Estimated by a model fitted to DFT

ML-estimated HSE06 run on monoclinic HfO2 (space group P21/c), complex of a Cu_Hf substitution and a Cu atom at an interstitial site (remark: shallow levels aren't counted) finished: thermodynamic -1/-2 level above the valence band = 3.39 eV
ML-predicted HSE06 run on wurtzite AlN, P on Al's site next to Se on N's site (remark: shallow levels aren't counted) finished: (-1/-3) level measured from the valence band maximum = 5.52 eV
ML-HSE06 run on α-Al2O3, nearest-neighbour configuration of Sn on the Al sublattice and the Zn_Al substitutional defect (remark: shallow levels aren't counted) finished: transition level for +2/+1 relative to the VBM = 0.15 eV
ML-estimated HSE06 run on diamond cubic Si (space group Fd-3m), oxygen on the silicon site next to platinum on the silicon site (remark: shallow levels aren't counted) finished: ε(-1/-2) − E_V = 1.13 eV
estimated HSE06 run on 2H-MoS2 (space group P63/mmc), interstitial Cl as a nearest neighbour of one Ge atom in place of a host Mo atom (remark: shallow levels aren't counted) finished: transition level above valence band (0/-1) = 0.26 eV